Surrogate-model predictions:

[ML-r2SCAN+rVV10 shifted to the HSE06 gap] C12H12Cl2CuN8O8 in C2/m: constringence = 34.1
[ML-r2SCAN shifted to the HSE06 gap] Sr(HF₂)₂ in #70: constringence = 118
[ML-r2SCAN shifted to the HSE06 gap] Co(SO₄)F in #12: constringence = 5.28
[ML-r2SCAN shifted to the HSE06 gap] Ac₂TeSF₂ in #164: constringence = 12.7
[ML-r2SCAN+rVV10 shifted to the HSE06 gap] ScK(CH₂)₂ in #6: constringence = 12.3
[ML-r2SCAN+U shifted to the HSE06 gap] Ba3Cr2O8 in C2/c: constringence = 17.1
[ML-r2SCAN+rVV10 shifted to the HSE06 gap] Rb₂CO₃ in #12: constringence = 67
[ML-r2SCAN+rVV10 shifted to the HSE06 gap] ordered Rb₀.₇₅K₀.₂₅Br in #139: constringence = 39.0
[ML-r2SCAN shifted to the HSE06 gap] B3Sb5O12 in I-43m: constringence = 24.3
[ML-r2SCAN+rVV10 shifted to the HSE06 gap] C₁₆H₁₅Cl₃Se₂ in #2: constringence = 14.2
[ML-r2SCAN shifted to the HSE06 gap] Fr₂AgNdF₆ in #225: constringence = 71
[ML-r2SCAN+U shifted to the HSE06 gap] Sr3MnO5 in I4/mcm: constringence = 13.4
[ML-r2SCAN+rVV10 shifted to the HSE06 gap] HfGeF8 in Cmmm: constringence = 96
[ML-r2SCAN shifted to the HSE06 gap] NaBeH2F in P4/mmm: constringence = 45.8
[ML-r2SCAN shifted to the HSE06 gap] Sr₃In₂MoO₉ in #157: constringence = 17.4
[ML-r2SCAN+rVV10 shifted to the HSE06 gap] Fe(SH)I in #186: constringence = 11.4
[ML-r2SCAN+U shifted to the HSE06 gap] U3In2Cu6P6O27 in I-42m: constringence = 16.6
[ML-r2SCAN shifted to the HSE06 gap] LiHgInF6 in P42nm: constringence = 51.2
[ML-r2SCAN shifted to the HSE06 gap] CsMgPdF₅ in #74: constringence = 43.2
[ML-r2SCAN+rVV10 shifted to the HSE06 gap] C₈H₈Se₂O₆ in #14: constringence = 21.3
[ML-r2SCAN shifted to the HSE06 gap] Ba₃TaN₃H₂ in #185: constringence = 11.7
[ML-r2SCAN+rVV10 shifted to the HSE06 gap] C5H6BrFP4 in C2/c: constringence = 16.8
[ML-r2SCAN shifted to the HSE06 gap] K2Tl4Sn2GeF18 in P-31c: constringence = 41.4
[ML-r2SCAN+rVV10 shifted to the HSE06 gap] B₁₆H₁₈Cl₂N₄ in #2: constringence = 30.5
[ML-r2SCAN+rVV10 shifted to the HSE06 gap] BC₉N₂Br₂Cl₅F₂ in #2: constringence = 10.0
[ML-r2SCAN shifted to the HSE06 gap] Cs3Pb2PaO6 in P-3m1: constringence = 19.3
[ML-r2SCAN shifted to the HSE06 gap] ordered Rb₀.₇₅Cs₀.₂₅F in #65: constringence = 85
[ML-r2SCAN+rVV10 shifted to the HSE06 gap] C₇H₁₀Al₃FNO₁₂Sb₃ in #2: constringence = 33.5
[ML-r2SCAN shifted to the HSE06 gap] BaTi4(PO4)6 in R-3: constringence = 24.7
[ML-r2SCAN+U shifted to the HSE06 gap] Ca₃MnO₅ in #140: constringence = 12.8
[ML-r2SCAN shifted to the HSE06 gap] Rb2Pb(CO3)2 in R-3m: constringence = 35.8
[ML-r2SCAN+rVV10 shifted to the HSE06 gap] Si2HCsN8 in Pc: constringence = 42.9